Compound & Symmetry & Theory & Spin-orbit-corrected formation energy per atom [eV/atom] \\
\hline
orthorhombic Zr$_{2}$YbF$_{11}$ & Ibam & ML-r2SCAN & -3.77 \\
La8Cd3PTe4 & R-3m & ML-r²SCAN+rVV10 & -1.26 \\
Sc5Ni2Pt & I4/mcm & ML-r2SCAN & -0.61 \\
tetragonal NiHgO$_{2}$ & I-42d & ML-r2SCAN & -0.65 \\
tetragonal PtRu$_{9}$Hf$_{2}$ & P4/mmm & ML-r2SCAN & -0.19 \\
BaCdBiP2S & F-43m & ML-r²SCAN+rVV10 & -0.70 \\
CaY2ThMg4In8 & R3m & ML-r2SCAN & -0.43 \\
Ti9Ga2Al & P4/mmm & ML-r2SCAN & -0.32 \\